Cu3PtFe3Si [#146] was studied in ML-r2SCAN, where its elastic constant (C11) equals 267 GPa. Ba4Ru2CuZn [#187] was studied in ML-r2SCAN+rVV10, where its elastic constant (C11) equals 60 GPa. Within ML-r2SCAN, Rh4Sn3Sb [Pmm2] is found to have an elastic constant (C11) of 204 GPa. Within ML-r2SCAN, In4Pd5Sb4 [#160] is found to have an elastic constant (C11) of 123 GPa. Within ML-r2SCAN, CsMg3SbO6 [#167] is found to have an elastic constant (C11) of 187 GPa. Within ML-r2SCAN, ZnNb2Se4 [C2/m] is found to have an elastic constant (C11) of 117 GPa. SrNi2Ru2 [#70] was studied in ML-r2SCAN, where its elastic constant (C11) equals 205 GPa. Within ML-r2SCAN+rVV10, C18H14N4O6Zn [#2] is found to have an elastic constant (C11) of 31 GPa. CaPd2AsP [#107] was studied in ML-r2SCAN, where its elastic constant (C11) equals 163 GPa. Within ML-r2SCAN, Zr3CoC2 [R-3m] is found to have an elastic constant (C11) of 343 GPa. Within ML-r2SCAN, MgNb4Al2Sn3Rh2 [Amm2] is found to have an elastic constant (C11) of 237 GPa. SrCaGa4 [Imm2] was studied in ML-r2SCAN, where its elastic constant (C11) equals 102 GPa.